Estimates, from a fitted model

# ML-estimated band gap [electron-volts]; ML-estimated modulus of compression [GPa]; ML-estimated shear modulus [GPa]; ML-estimated enthalpy of formation [eV/atom]
Cd$_3$CaS$_4$ 2.8 58 18.1 -1.13
Zn0.8Pd0.2Hg3S2Cl4 2.3 26.0 10.2 -0.76
NaPbF5 4.5 22.3 12.3 -2.29
CsMgBr3 6.5 14.7 7.1 -2.00
W$_2$Cs$_3$ClO$_7$ 4.7 22.5 10.8 -2.31
K$_2$Cd$_3$Sn$_2$S$_8$ 2.5 23.1 11.8 -0.85
NaB3P2O10 7.9 51 38.0 -2.60
Li$_{0.92}$K$_{0.08}$ZnPS$_4$ 3.4 30.0 15.7 -0.84
Ag$_4$Ga$_{15}$MnPS$_{27}$ 2.6 49.7 22.8 -0.81
BaAg2SiS4 2.4 49.6 18.7 -1.06
KLa$_2$O$_6$Ta 4.6 88 45.8 -3.34
La2CCl2 0.75 38.7 19.4 -1.74
Na0.3Cs1.7ZnBi2S5 (space group Pnma) 1.6 25.4 14.0 -0.83
MgNb$_2$Te$_{1.8}$S$_{4.2}$ (space group Pbcn) 0.74 42.9 21.4 -1.02
Zn2CeNbO6 2.7 143 57 -2.72
In2Te0.3Se2.7 1.6 27.6 13.0 -0.61
HoS$_4$P 3.1 45.9 21.1 -1.21
KSbCr$_2$O$_8$ 1.9 27.4 16.9 -1.81
PtNb$_2$S$_5$ (space group C2/m) 0.59 70 24.5 -0.94
Tl$_{0.94}$K$_{0.06}$S 1.3 25.8 12.3 -0.33
Bi$_{0.5}$Sn$_{0.5}$Br 1.8 23.4 9.8 -0.67
Zn$_3$YAs$_3$ 0.58 65 39.9 -0.65
Sr$_{0.92}$Mg$_{0.08}$Cl$_2$ 7.4 34.7 14.2 -2.82
ZnGa2SSe3 2.8 48.7 27.6 -0.85
Mg2Ge0.36Si0.64 0.76 54 47.4 -0.29
Ge0.9Ti0.1Te (space group R3m) 0.61 38.3 21.4 -0.26
NaK4S4 2.2 20.2 10.1 -1.13
GaCs$_3$Se$_3$ 2.9 15.3 7.1 -1.30
HfEr$_2$S$_5$ 1.4 93 47.2 -2.11
Nd$_{0.35}$Tm$_{0.65}$SbO$_4$ (space group I4$_1$/amd) 4.1 147 59 -2.66
Hg0.98Co0.02S 1.6 37.9 13.7 -0.25
MnRb$_2$O$_4$ 1.1 26.2 10.4 -1.71